Machine-learning estimates, not calculations

Calculations on a pair made of Y substituting for Al and a vanadium interstitial in alpha-Al2O3 (R-3c) with ML-predicted HSE06 (remark: shallow levels aren't counted) yield an E(-1/0) - E_VBM of 7.14 eV.
With ML-HSE06, we obtain for the Ag-F pair (Ag_Hf–F_i) in HfO2 (Pca21) (remark: shallow levels aren't counted) an E(0/+1) - E_VBM of 0.46 eV.
With estimated HSE06, we obtain for the S-Sc pair (S_Si–Sc_Si) in 4H-SiC (remark: shallow levels aren't counted) an E(0/+1) - E_VBM of 2.31 eV.
Calculations on the P-Mn pair (P_Ga–Mn_i) in GaN with surrogate HSE06 (remark: shallow levels aren't counted) yield an E(+3/+4) - E_VBM of 0.72 eV.
Calculations on the N-P pair (N_O–P_O) in baddeleyite (ZrO2) with surrogate HSE06 (remark: shallow levels aren't counted) yield an E(+4/+6) - E_VBM of 1.6 eV.
Calculations on the F-Mn pair (F_O–Mn_i) in ZnO with surrogate HSE06 (remark: shallow levels aren't counted) yield an E(+1/+2) - E_VBM of 1.51 eV.
With ML-estimated HSE06, we obtain for the Na-Sr pair (Na_Ga–Sr_Ga) in monoclinic Ga2O3 (remark: shallow levels aren't counted) an E(-3/-2) - E_VBM of 2.09 eV.